Estimated by a model fitted to DFT

| Crystal | Theory | Interfacial work of separation [J/m2] |
|---|---|---|
| TaRu(101) [P4/mmm] on top of BaAg5(10-10) [P6/mmm] | ML-estimated r²SCAN+rVV10 | 2.67 |
| ZrPtGe(001) [Pnma] on top of NiTe2(0001) [P-3m1] | ML-estimated r²SCAN+rVV10 | 1.68 |